Estimates for ideal, clean interfaces

Crystal, Functional, Remark, Separation work [J m-2]
cubic Na₂S(110)/trigonal BaSb₂O₆(10-11) stack, ML-estimated r2SCAN+rVV10, -, 0.78
orthorhombic Cu₃Al(100)/monoclinic Nb₂O₅(001) stack, ML-estimated r2SCAN+rVV10, this method failed a lab check: work of separation, 1.09
R-3m RbLaS2(0001) on Fm-3m PbSe(111), ML-estimated r2SCAN+rVV10, -, 0.83
SiO₂(001) [I-42d]/orthorhombic K₂PtS₂(001) stack, ML-estimated r2SCAN+rVV10, -, 0.78
P63/mmc Hf2S(10-10) on P63/mmc C(0001), ML-estimated r2SCAN+rVV10, -, 0.34
hexagonal Nb₅N₆(10-10)/hexagonal ThNi₂(10-11) stack, ML-estimated r2SCAN+rVV10, -, 3.42
P63/mmc Be(0001) on I4/mcm W2B(101), ML-estimated r2SCAN+rVV10, -, 4.56
I4/mcm Ta2Si(101) on P63mc GaN(10-10), ML-estimated r2SCAN+rVV10, this method failed a lab check: work of separation, 2.49